Estimates for ideal, clean interfaces

MnIr(112)/V2B3(010) junction by ML-estimated r²SCAN+rVV10 => work of separation 4.77 J/m²
Pnma Cr3C(010) on P312 SrGeTeO6(11-20) by ML-estimated r²SCAN+rVV10 (remark: this method failed a lab check: work of separation) => work of separation 3.98 J/m²
Mo2C(010)/TaGe2(10-11) junction by ML-estimated r²SCAN+rVV10 => work of separation 3.75 J/m²
Ba3In2O6(001)/ZnIn2Se4(100) junction by ML-estimated r²SCAN+rVV10 => work of separation 0.3 J/m²